At the ML-RPBE level, a (113)-oriented orthorhombic B1 Co1 Ta3 surface in No. 63 shows an adsorption energy of C by RPBE of 0.66 eV.
According to ML-RPBE, a (101̄)-oriented monoclinic Al3 Cu12 Sn3 Zn2 surface in No. 11 has an adsorption energy of C by RPBE of 3.33 eV.
At the ML model of the study of adsorption in HSE06 (starting from r²SCAN's structures) level, the (20-1) surface of Al8SnO14 in C2/m shows an adsorption energy of NH3 by HSE06 of -1.54 eV.
According to ML-RPBE, a (211)-oriented tetragonal Mn3 P1 surface in No. 82 has an adsorption energy of H by RPBE of -0.58 eV.